Estimated by a model fitted to DFT

Ti₅Se₄(110) on top of ThRh₃(110)
functional: estimated r2SCAN+rVV10
work of interfacial separation: 2.7 J/m^2